Estimates for ideal, clean interfaces

## BaBiO3(010) [C2/m] with a GeTe(11-20) [R3m] overlayer
surrogate r²SCAN+rVV10 results
W_sep: 1.28 J/m^2

## Ni(100) [Fm-3m] with an YB6(110) [Pm-3m] overlayer
surrogate r²SCAN+rVV10 results
W_sep: 3.6 J/m^2

## La2BiO2(103) [I4/mmm] with an Os(0001) [P6_3/mmc] overlayer
surrogate r²SCAN+rVV10 results
W_sep: 2.08 J/m^2

## TiAl(101) on Zr-terminated Zr2SnC(0001) (211 MAX structure)
surrogate r²SCAN+rVV10 results
remark: this method has passed no lab check, and failed one on pairs that react
W_sep: 3.63 J/m^2

## TiN(001) on TiB(101) (FeB structure)
surrogate r²SCAN+rVV10 results
remark: this method has passed no lab check, and failed one on pairs that react
W_sep: 2.57 J/m^2

## Sm(0001) [P6_3/mmc] with a NiGe(101) [Pnma] overlayer
surrogate r²SCAN+rVV10 results
W_sep: 3.09 J/m^2

## Te(10-10) [P3_121] with a CdCl2(0001) [R-3m] overlayer
surrogate r²SCAN+rVV10 results
W_sep: 0.18 J/m^2

## Co2MnSi(211) [Fm-3m] with a CuMnAs(001) [P4/nmm] overlayer
surrogate r²SCAN+rVV10 results
W_sep: 3.3 J/m^2

## Pbcn BiVO4(010) on P63mc AlN(10-10)
surrogate r²SCAN+rVV10 results
W_sep: 2.04 J/m^2

## InAs(111)A [F-43m] with a ZnTiO3(0001) [R-3] overlayer
surrogate r²SCAN+rVV10 results
W_sep: 0.91 J/m^2

## ZrW2(111) [Fd-3m] with an YSi2(001) [I4_1/amd] overlayer
surrogate r²SCAN+rVV10 results
W_sep: 4.41 J/m^2

## MgPd(111) [Pm-3m] with a LaCuO3(01-12) [R-3c] overlayer
surrogate r²SCAN+rVV10 results
W_sep: 4.75 J/m^2

## V2O5(001) [P2_1/m] with an InTaO4(010) [P2/c] overlayer
surrogate r²SCAN+rVV10 results
W_sep: 0.25 J/m^2

## AuZn(110) [Pm-3m] with a SrSn(010) [Cmcm] overlayer
surrogate r²SCAN+rVV10 results
W_sep: 1.39 J/m^2

## I4/mcm Nb5Ge3(110) on F-43m ZnTe(110)
surrogate r²SCAN+rVV10 results
remark: this method failed a lab check: work of separation
W_sep: 1.82 J/m^2

## CuAlTe2(001) [I-42d] with a LaGa2(10-12) [P6/mmm] overlayer
surrogate r²SCAN+rVV10 results
remark: this method failed a lab check: work of separation
W_sep: 1.62 J/m^2

## Rb2S3(100) [Cmc2_1] with an Ac(111) [Fm-3m] overlayer
surrogate r²SCAN+rVV10 results
remark: this method failed a lab check: work of separation
W_sep: 2.52 J/m^2

## HfRu(110) [Pm-3m] with a Nb2B3(010) [Cmcm] overlayer
surrogate r²SCAN+rVV10 results
W_sep: 4.49 J/m^2

## AlF3(10-14) [R-3c] with a CdTe(100) [F-43m] overlayer
surrogate r²SCAN+rVV10 results
W_sep: 0.45 J/m^2

## Rh(001) on Ti2N(110) (anti-rutile structure)
surrogate r²SCAN+rVV10 results
remark: this method has passed no lab check, and failed one on pairs that react
W_sep: 4.89 J/m^2

## BaTiO3(010) [Amm2] with a PbTiO3(100) [Pm-3m] overlayer
surrogate r²SCAN+rVV10 results
W_sep: 1.45 J/m^2

## CaF2(111) [Fm-3m] with a ZrTe5(010) [Cmcm] overlayer
surrogate r²SCAN+rVV10 results
remark: this method failed a lab check: work of separation
W_sep: 0.18 J/m^2

## TiAl(101) on TaC(001) (rock salt structure)
surrogate r²SCAN+rVV10 results
remark: this method has passed no lab check, and failed one on pairs that react
W_sep: 2.73 J/m^2

## RbTbSe2(10-11) [R-3m] with a NaBr(100) [Fm-3m] overlayer
surrogate r²SCAN+rVV10 results
W_sep: 0.26 J/m^2